{"formula": "Cs3NaTh2O6", "sg": "P-4", "case": "at 300 K", "xc": "ML-r2SCAN", "κ_lat without phonon-isotope scattering [W/(m·K)]": 1.51}
{"formula": "CdLi2Se4Si", "sg": "Pmn2_1", "xc": "ML-r2SCAN", "bulk elastic modulus [GPa]": 36.8}
{"formula": "Ba2HfN4Zr", "sg": "P4/nmm", "xc": "ML-r2SCAN", "hole effective mass [m_e]": 0.84}
{"formula": "MnTlF6", "sg": "R-3", "xc": "ML-r2SCAN", "remark": "without LO-TO splitting", "highest Γ-point phonon frequency [1/cm]": 590}
{"formula": "IrMgSi (001)", "sg": "P2_1/c", "case": "from the bulk band edges", "xc": "ML-HSE06", "ionization energy [eV]": 4.46}
{"formula": "MgO6RaSrW", "sg": "F-43m", "xc": "ML-r²SCAN+rVV10", "bulk elastic modulus [GPa]": 144}
{"formula": "GaAs/In0.5Ga0.5As0.3125P0.6875 heterostructure, strained to GaAs (001)", "xc": "ML-HSE06 + SOC", "remark": "this method failed a lab check", "VBO (GaAs − In0.5Ga0.5As0.3125P0.6875) [eV]": 0.23}
{"formula": "Ti", "sg": "P6_3/mmc", "case": "Ga at infinite dilution", "xc": "ML-r2SCAN", "impurity solution energy relative to its pure element [eV]": -1.15}
{"formula": "Cu4Sn3Sr", "sg": "Pnma", "case": "Cu_Sn + Sn_Cu antisite pair, charge: 0", "xc": "ML-r²SCAN+rVV10", "defect formation energy E_form of a closely spaced antisite pair [eV]": 1.15}
{"formula": "Zn26Zr34Ti40 glass", "xc": "ML-r2SCAN", "remark": "a learned potential made the glass; the modulus is about 15% above a fully relaxed glass's", "Young's modulus E [GPa]": 83}
{"formula": "Na4P4SnSr2 (20-1)", "sg": "Cc", "xc": "ML-r2SCAN", "surface energy γ [J/m2]": 0.50}
{"formula": "ML PdSe2 contacted by VS2", "xc": "ML-r²SCAN+rVV10", "work per unit area to rigidly separate the interface [J/m2]": 0.30}